Every entry in this file is a machine-learned estimate of what the listed functional would return, not a calculated or measured result. Some random noise has been added.

Applied to the Cu(111)/TiN(001) (rock salt structure) interface after the addition of S at 5.6 atoms per nm² (remark: this method has passed no lab check, and failed one on pairs that react), ML-r2SCAN+rVV10 gives the relaxed separation work as 1.3 J/m2.
Applied to substitutional Bi on the Si site paired with Sc at a site normally held by Si at nearest-neighbour distance in SiGe, ML-HSE06 gives the neutral complex binding energy as 1.3 eV.
The binding energy (neutral pair relative to its separate neutral parts, positive if bound) that ML-HSE06 assigns to the 1NN complex of one Cd atom in place of a host Ge atom with substitutional S on the Si site in SiGe, ordered as zinc blende (the real alloy is random) is about 2.7 eV.
The interfacial work of separation (both surfaces relaxed, impurity retained by the one that binds it more strongly) for the interface between Pd(001) and HfO2(111) (baddeleyite structure) containing O at 4.1 atoms per nm² (remark: not checked against measurements), according to ML-r2SCAN, is 0.90 J/m².
With ML-HSE06, the pair binding energy (energy of the isolated neutral defects minus that of the neutral pair) for LaAlO3 with a single P atom replacing La sitting right next to In occupying one La site is about 1.30 eV.
The predicted interface segregation energy (lowest-energy interface site minus semiconductor bulk site) for one Mg atom in place of a host Ge atom at the La3Se4/Ge(001) interface (remark: an idealized interface), using ML-r2SCAN, is -1.5 eV.
Within ML-r2SCAN, the interfacial work of separation for Cu(111) on LiF(110) (rock salt structure) with an amount of B equivalent to 0.40 ML where the two meet (remark: not checked against measurements) comes to 0.5 J/m2.
